1. AlAs1−xSbx (x = 0.375)/In0.75Ga0.25As0.1875P0.8125 heterojunction grown on InAs(001): ML-HSE06 with spin–orbit coupling (remark: this method failed a lab check) valence band step from In0.75Ga0.25As0.1875P0.8125 to AlAs0.625Sb0.375 0.12 eV
2. In0.0625Al0.625Ga0.3125As/InP on InP(110): ML-HSE06 with spin–orbit coupling (remark: this method failed a lab check) valence band step from InP to In0.0625Al0.625Ga0.3125As 0.26 eV
3. In0.25Al0.125Ga0.625As/ZnxMg1−xS (x = 0.5625) heterojunction grown on InP(001): ML-HSE06 with spin–orbit coupling (remark: this method failed a lab check) valence band step from Zn0.5625Mg0.4375S to In0.25Al0.125Ga0.625As 1.62 eV
4. AlxGa1−xN (x = 0.6875)/In0.0625Al0.8125Ga0.125N heterojunction grown on GaN(0001): ML-HSE06 with spin–orbit coupling (remark: this method failed a lab check) valence band step from In0.0625Al0.8125Ga0.125N to Al0.6875Ga0.3125N 0.07 eV
5. Al0.25Ga0.75As0.4375P0.5625/ZnxMg1−xS (x = 0.4375) heterojunction grown on Zn0.875Mg0.125S(110): ML-HSE06 with spin–orbit coupling (remark: this method failed a lab check) valence band step from Zn0.4375Mg0.5625S to Al0.25Ga0.75As0.4375P0.5625 1.93 eV
6. HgxMg1−xTe (x = 0.4375)/Hg0.375Cd0.625S0.25Te0.75 heterojunction grown on CdTe(001): ML-HSE06 with spin–orbit coupling (remark: this method failed a lab check) valence band step from Hg0.375Cd0.625S0.25Te0.75 to Hg0.4375Mg0.5625Te -0.23 eV
7. CdSe/InxGa1−xAs (x = 0.8125) heterojunction grown on GaSb(001): ML-HSE06 with spin–orbit coupling (remark: this method failed a lab check) valence band step from In0.8125Ga0.1875As to CdSe -0.83 eV
8. AlxGa1−xAs (x = 0.9375)/InxAl1−xP (x = 0.75) heterojunction grown on GaAs(001): ML-HSE06 with spin–orbit coupling (remark: this method failed a lab check) valence band step from In0.75Al0.25P to Al0.9375Ga0.0625As 0.01 eV
9. InxAl1−xP (x = 0.3125)/Si1−xGex (x = 0.6875) heterojunction grown on InP(001): ML-HSE06 with spin–orbit coupling (remark: this method failed a lab check) valence band step from Si0.3125Ge0.6875 to In0.3125Al0.6875P -1.01 eV
10. AlxGa1−xN (x = 0.1875)/In0.25Al0.375Ga0.375N heterojunction grown on GaN(10−10): ML-HSE06 with spin–orbit coupling (remark: this method failed a lab check) valence band step from In0.25Al0.375Ga0.375N to Al0.1875Ga0.8125N -0.09 eV
11. HgxZn1−xS (x = 0.3125)/Si0.5625Ge0.375Sn0.0625 heterojunction grown on GaAs(110): ML-HSE06 with spin–orbit coupling (remark: this method failed a lab check) valence band step from Si0.5625Ge0.375Sn0.0625 to Hg0.3125Zn0.6875S -1.33 eV
12. Hg0.4375Cd0.5625S0.8125Te0.1875/Cd0.6875Mg0.3125S0.75Te0.25 heterojunction grown on InP(001): ML-HSE06 with spin–orbit coupling (remark: this method failed a lab check) valence band step from Cd0.6875Mg0.3125S0.75Te0.25 to Hg0.4375Cd0.5625S0.8125Te0.1875 0.12 eV
13. InxGa1−xAs (x = 0.4375)/Al0.5625Ga0.4375As0.75P0.25 heterojunction grown on Al0.25Ga0.75As(001): ML-HSE06 with spin–orbit coupling (remark: this method failed a lab check) valence band step from Al0.5625Ga0.4375As0.75P0.25 to In0.4375Ga0.5625As 0.56 eV
14. AlP0.75Sb0.25/Al0.5625Ga0.4375P on InP(001): ML-HSE06 with spin–orbit coupling (remark: this method failed a lab check) valence band step from Al0.5625Ga0.4375P to AlP0.75Sb0.25 0.16 eV
15. In0.125Al0.875As/Al0.6875Ga0.3125P on Ge(110): ML-HSE06 with spin–orbit coupling (remark: this method failed a lab check) valence band step from Al0.6875Ga0.3125P to In0.125Al0.875As 0.33 eV
16. InxGa1−xAs (x = 0.4375)/Al0.3125Ga0.6875As0.75Sb0.25 heterojunction grown on InP(001): ML-HSE06 with spin–orbit coupling (remark: this method failed a lab check) valence band step from Al0.3125Ga0.6875As0.75Sb0.25 to In0.4375Ga0.5625As -0.13 eV
17. InxGa1−xN (x = 0.25)/In0.3125Al0.1875Ga0.5N heterojunction grown on ZnO(0001): ML-HSE06 with spin–orbit coupling (remark: this method failed a lab check) valence band step from In0.3125Al0.1875Ga0.5N to In0.25Ga0.75N 0.06 eV
18. In0.75Ga0.25As/ZnTe on AlP(001): ML-HSE06 with spin–orbit coupling (remark: this method failed a lab check) valence band step from ZnTe to In0.75Ga0.25As -0.08 eV
19. AlP/AlAs1−xPx (x = 0.125) heterojunction grown on Al0.5625Ga0.4375As(001): ML-HSE06 with spin–orbit coupling (remark: this method failed a lab check) valence band step from AlAs0.875P0.125 to AlP -0.29 eV
20. GaAs/In0.0625Al0.9375P0.125Sb0.875 heterojunction grown on AlAs0.4375Sb0.5625(110): ML-HSE06 with spin–orbit coupling (remark: this method failed a lab check) valence band step from In0.0625Al0.9375P0.125Sb0.875 to GaAs -0.17 eV
21. InAs0.3125P0.6875/In0.625Ga0.375As on InP(001): ML-HSE06 with spin–orbit coupling (remark: this method failed a lab check) valence band step from In0.625Ga0.375As to InAs0.3125P0.6875 -0.26 eV
22. Zn0.875Cd0.125Se0.1875Te0.8125/AlSb on GaSb(001): ML-HSE06 with spin–orbit coupling (remark: this method failed a lab check) valence band step from AlSb to Zn0.875Cd0.125Se0.1875Te0.8125 -0.45 eV
23. In0.5625Ga0.4375As/GaSb on In0.25Al0.75Sb(001): ML-HSE06 with spin–orbit coupling (remark: this method failed a lab check) valence band step from GaSb to In0.5625Ga0.4375As -0.33 eV
24. Si0.5Ge0.5/Si0.9375Ge0.0625 on Ge0.9Sn0.1(110): ML-HSE06 with spin–orbit coupling (remark: this method failed a lab check) valence band step from Si0.9375Ge0.0625 to Si0.5Ge0.5 0.21 eV